Compound; Space group; Case; Functional; Remark; Result
Y5Zn2In; I4/mcm, tetragonal; -; ML-r2SCAN; -; elastic constant (C12) 32 GPa
Ba2FIn3; Cm; -; ML-r2SCAN; -; reflectance (650 nm) 50.7 %
CoPd4PtP; P4/mmm; -; ML-r2SCAN; -; states at Fermi level with spin-orbit coupling 0.325 per eV per atom
Sc4Ir2CuAl; R-3m, rhombohedral; -; ML-r2SCAN; -; resistivity times mean free path along best axis 14.3 ×10⁻¹⁶ Ω m²
AlAs0.625P0.375/Si0.59375Ge0.40625 on Ge(001); -; -; ML-HSE06 + SOC; -; estimated first layer's gap 1.76 eV
amorphous Si50P50 oxynitride with 65% N; -; -; ML-r2SCAN with HSE06's shift; "a learned potential made the glass; this method failed a lab check"; refractive index at 633 nm 1.891
C20H16Zn2N10O16; P-1, triclinic; -; ML-r2SCAN+rVV10; -; estimated gap slope with log volume 0.66 eV
InSiO3; P-31m, trigonal; substitutional fluorine on the oxygen site, growth conditions most conducive to defect formation; ML-r2SCAN with HSE06 band edges; further charges may be stable; formation energy with Fermi level at valence band top (charge -1) 5.24 eV